Within ML-DFT-r2SCAN, Cu₈Li₃ (C2/m) is found to have a bulk modulus of 102 GPa.

Ba₂Sc₈Ir₅Pd₃ (I4/mmm) was studied in ML-DFT-PBEsol, where its bulk modulus equals 54 GPa.

Within ML-DFT-r2SCAN, Ba₂HfGe₂S₆O₂ (I4₁md) is found to have a bulk modulus of 46.1 GPa.

Within ML-DFT-PBEsol, Hf₅Zr₁₉In₉N₁₇ (C2) is found to have a bulk modulus of 160 GPa.